Mn$_4$GaSe$_8$ [R$\bar{3}$m, rhombohedral] by ML-DFT (r2SCAN) → ħω_p 2.19 eV
TaV$_2$N [C2/m, monoclinic] by ML-DFT (r2SCAN) → predicted E$_g$ 0.00 eV
Ag$_8$SiTe$_6$ [Pmn2$_1$, orthorhombic] by ML-DFT (r2SCAN) → m$_h$ 0.83 m_0
interface of AlAs$_{1-x}$P$_x$ (x = 0.125) with In$_{0.25}$Al$_{0.6875}$Ga$_{0.0625}$As$_{0.875}$P$_{0.125}$, (110) orientation, at the in-plane lattice constant of Ge by ML-HSE06+SOC (remark: this method failed a lab check) → conduction-band edge of In$_{0.25}$Al$_{0.6875}$Ga$_{0.0625}$As$_{0.875}$P$_{0.125}$ above that of AlAs$_{0.875}$P$_{0.125}$ 0.05 eV
amorphous TiO$_2$/Na$_2$O-doped SiO$_2$ (14.7 mol% TiO$_2$ and 5.3 mol% Na$_2$O) by ML-r2SCAN with HSE06's shift (remark: a learned potential made the glass; this method failed a lab check) → predicted optical gap E$_{opt}$ from Tauc extrapolation 4.83 eV
(100) Ni$_2$Pt$_5$Cu$_2$ surface [C2/m, monoclinic] by ML-DFT (r2SCAN) → surface energy 1.84 J/m²
Sc2Ge5 [Pmmn], (112) surface by ML-RPBE → RPBE-calculated nitrogen adsorption energy ΔE_N* -0.30 eV
bilayer of La$_2$TeI$_2$ by ML-r2SCAN+rVV10 (remark: this method failed a lab check) → work of adhesion (W$_{ad}$) 0.206 J/m²